Surrogate-model predictions

estimated HSE06 gives substitutional Ti on the Hf site and a single Nb atom replacing Hf side by side in monoclinic HfO2 (remark: shallow levels aren't counted) a transition level above valence band (-1/-2) of 4.77 eV.
estimated HSE06 predicts that the Ge_Be-V_O pair in wurtzite BeO (remark: shallow levels aren't counted) has a thermodynamic +2/0 level above the valence band of 5.44 eV.
surrogate HSE06 predicts that the nearest-neighbour pair of Mg at a site normally held by C and interstitial K in cubic diamond (C) (remark: shallow levels aren't counted) has a ε(0/-1) referenced to the valence band edge of 2.42 eV.
ML-predicted HSE06 predicts that Ge on Ga's site next to K on Ga's site in beta-Ga2O3 (remark: shallow levels aren't counted) has a thermodynamic charge transition level (+1/0) from the valence band of 1.1 eV.